# Approximate values from a learned model

TiSi₂(010) (C54 type) covered by K(110) / ML-r2SCAN+rVV10 (remark: this method failed a lab check) / work of separation (WoS) 0.91 J m-2
Ba3MgZrWO9 (P63mc) / ML-r²SCAN / low-frequency dielectric constant 23.6
Fm-3m SrTe(100) on F-43m ZnSe(110) / ML-r2SCAN+rVV10 with HSE06 band edges / VBM of SrTe relative to ZnSe 0.72 eV
monoclinic InCsTe₂O₈ (C2/c) / ML-r²SCAN / hole effective mass 4.6 m_0
cubic CaS(100) with a monoclinic Sb₂AsS₂(20-1) overlayer, coincidence cell 2 / ML-r2SCAN+rVV10 with HSE06 band edges / VBM of Sb₂AsS₂ relative to CaS 1.31 eV
La3Al4Ge4 (I-43m) / ML-PBEsol + SOC / bulk resistivity at room temperature 75 μΩ cm
rhombohedral Ba-Ca-Hg compound BaCa₂Hg (R3m) / ML-r²SCAN / compression modulus 17.6 GPa
Y3ZrIr8 (R3m), (11-20) surface / ML-r²SCAN / workfunction 4.20 eV
cubic calcium metal (Ca) (Im-3m), Fe as a dilute alloying solute / ML-r²SCAN / heat of solution ΔH_sol from the pure element 1.30 eV
rhombohedral magnesium boride Mg₁₄B₁₉ (R-3c) / ML-r²SCAN / rigidity modulus 79 GPa
monoclinic scandium gallium oxide Sc₄Ga₂O₉ (P2₁/c) / ML-r²SCAN (remark: without LO-TO splitting) / highest-frequency Γ mode without LO–TO splitting 804 cm^-1
a-Si₉C₅₄O₇H₃₀ (at.%, ρ = 1.842 g/cm³) / ML-r2SCAN+rVV10 (remark: a learned potential made the glass) / formation energy E_f -0.11 eV per atom
orthorhombic strontium hafnium sulfide (SrHfS₃) (Pnma) / ML-HSE / high-frequency dielectric constant 6.74
Hf(0001)/ML HfSe₂ / ML-r2SCAN+rVV10 / work of adhesion W_adh for rigid separation 1.97 J m-2
β-Ga₂O₃(100) covered by Pd₂Ge / ML-r2SCAN with HSE06 band edges (remark: this method failed a lab check) / φ_Bn 0.68 eV
tetragonal B₂Au₆As₅(001) surface (I4/mmm) / ML-r²SCAN / workfunction 5.04 eV